Surrogate-model predictions

Task: estimate the ML-predicted r²SCAN+rVV10 result for the interface between Zn(0001) and MoC(10−10) (remark: this method has passed no lab check, and failed one on pairs that react).
Answer: separation work 2.01 J/m^2

Task: estimate the ML-predicted r²SCAN+rVV10 result for a cubic ScNi2(100)/tetragonal ZnF2(100) stack (remark: this method failed a lab check: work of separation).
Answer: ideal work of separation (W_sep) 3.22 J/m^2

Q: What does ML-predicted r²SCAN+rVV10 give for Ca(001) on ZrO2(111) (baddeleyite structure) (remark: this method failed a lab check: a work of adhesion's change between two substrates)?
A: The separation work is 1.13 J/m^2.

Task: estimate the ML-predicted r²SCAN+rVV10 result for a cubic Al(100)/orthorhombic ZnSb(100) stack (remark: this method failed a lab check: work of separation).
Answer: ideal work of separation (W_sep) 0.93 J/m^2

Task: estimate the ML-predicted r²SCAN+rVV10 result for a cubic FeCo(110)/tetragonal ZnSiAs2(110) stack (remark: this method failed a lab check: work of separation).
Answer: ideal work of separation (W_sep) 2.56 J/m^2

Task: estimate the ML-predicted r²SCAN+rVV10 result for the interface between Rh(001) and VN(001) (remark: this method has passed no lab check, and failed one on pairs that react).
Answer: separation work 2.9 J/m^2

Task: estimate the ML-predicted r²SCAN+rVV10 result for a cubic Ni(100)/cubic C(111) stack (remark: this method failed a lab check: work of separation).
Answer: ideal work of separation (W_sep) 4.55 J/m^2

Task: estimate the ML-predicted r²SCAN+rVV10 result for a tetragonal Mo5Si3(110)/tetragonal TaP(001) stack.
Answer: ideal work of separation (W_sep) 5.03 J/m^2

Task: estimate the ML-predicted r²SCAN+rVV10 result for an orthorhombic Y4C5(010)/hexagonal MgTe(10-10) stack (remark: this method failed a lab check: work of separation).
Answer: ideal work of separation (W_sep) 1.06 J/m^2

Q: What does ML-predicted r²SCAN+rVV10 give for a hexagonal AuSn(10-11)/rhombohedral HgIn(10-14) stack?
A: The ideal work of separation (W_sep) is 1.4 J/m^2.

Task: estimate the ML-predicted r²SCAN+rVV10 result for the interface between Os(0001) and V-terminated V3Si(111) (remark: this method has passed no lab check, and failed one on pairs that react).
Answer: separation work 5.28 J/m^2

Task: estimate the ML-predicted r²SCAN+rVV10 result for the interface between Os(0001) and Ta-terminated ε-TaN-type TaN(0001) (remark: this method has passed no lab check, and failed one on pairs that react).
Answer: separation work 6.62 J/m^2

Q: What does ML-predicted r²SCAN+rVV10 give for a tetragonal Zr3Si(100)/cubic PdGa(100) stack?
A: The ideal work of separation (W_sep) is 3.05 J/m^2.

Task: estimate the ML-predicted r²SCAN+rVV10 result for P63/mmc Re(10-11) on Pm-3m RbAu(110) (remark: this method failed a lab check: work of separation).
Answer: ideal work of separation (W_sep) 1.66 J/m^2

Task: estimate the ML-predicted r²SCAN+rVV10 result for a hexagonal SrAs(10-10)/monoclinic TiS3(001) stack.
Answer: ideal work of separation (W_sep) 0.87 J/m^2

Task: estimate the ML-predicted r²SCAN+rVV10 result for a cubic Ti3AlC(100)/tetragonal FeNi(100) stack.
Answer: ideal work of separation (W_sep) 3.73 J/m^2

Q: What does ML-predicted r²SCAN+rVV10 give for Im-3m W(100) on Fd-3m Bi2Ir2O7(111)?
A: The ideal work of separation (W_sep) is 4.53 J/m^2.

Task: estimate the ML-predicted r²SCAN+rVV10 result for a tetragonal TaAs(001)/trigonal PtSe2(0001) stack.
Answer: ideal work of separation (W_sep) 1.52 J/m^2

Task: estimate the ML-predicted r²SCAN+rVV10 result for an orthorhombic CaPtO3(010)/cubic HfO2(110) stack.
Answer: ideal work of separation (W_sep) 1.4 J/m^2

Task: estimate the ML-predicted r²SCAN+rVV10 result for a tetragonal CoSn2(101)/tetragonal KAlF4(001) stack (remark: this method failed a lab check: work of separation).
Answer: ideal work of separation (W_sep) 0.16 J/m^2

Task: estimate the ML-predicted r²SCAN+rVV10 result for the interface between Pb(111) and MgF2(101) (remark: this method failed a lab check: a work of adhesion's change between two substrates).
Answer: separation work 0.32 J/m^2

Task: estimate the ML-predicted r²SCAN+rVV10 result for TiN(001) on NbSi2(0001) (C40 structure) (remark: this method has passed no lab check, and failed one on pairs that react).
Answer: separation work 2.25 J/m^2

Task: estimate the ML-predicted r²SCAN+rVV10 result for a hexagonal YGa2(10-11)/rhombohedral PdCoO2(01-12) stack.
Answer: ideal work of separation (W_sep) 2.28 J/m^2

Q: What does ML-predicted r²SCAN+rVV10 give for a cubic NdB6(111)/hexagonal BN(0001) stack (remark: this method failed a lab check: work of separation)?
A: The ideal work of separation (W_sep) is 0.33 J/m^2.

Task: estimate the ML-predicted r²SCAN+rVV10 result for a cubic NbIr3(110)/tetragonal BaSrTi2O6(110) [perovskite (100)] stack (remark: this method failed a lab check: work of separation).
Answer: ideal work of separation (W_sep) 2.6 J/m^2

Q: What does ML-predicted r²SCAN+rVV10 give for a cubic Ta(110)/cubic Cr(110) stack?
A: The ideal work of separation (W_sep) is 4.32 J/m^2.

Task: estimate the ML-predicted r²SCAN+rVV10 result for Fm-3m TiN(100) on I4/mmm K2HgO2(001) (remark: this method failed a lab check: work of separation).
Answer: ideal work of separation (W_sep) 0.4 J/m^2

Q: What does ML-predicted r²SCAN+rVV10 give for a cubic NbN(100)/hexagonal Co(10-10) stack?
A: The ideal work of separation (W_sep) is 2.64 J/m^2.

Q: What does ML-predicted r²SCAN+rVV10 give for a trigonal CaSb2O6(10-11)/tetragonal KAgO(110) stack?
A: The ideal work of separation (W_sep) is 1.2 J/m^2.

Q: What does ML-predicted r²SCAN+rVV10 give for an orthorhombic IrSi(010)/cubic GaSb(110) stack (remark: this method failed a lab check: work of separation)?
A: The ideal work of separation (W_sep) is 1.89 J/m^2.

Task: estimate the ML-predicted r²SCAN+rVV10 result for P63/mmc Be(10-11) on Cmcm AgCuS(100) (remark: this method failed a lab check: work of separation).
Answer: ideal work of separation (W_sep) 1.72 J/m^2

Task: estimate the ML-predicted r²SCAN+rVV10 result for Fm-3m TiN(100) on Pbcn FeAl3Si2(001).
Answer: ideal work of separation (W_sep) 2.14 J/m^2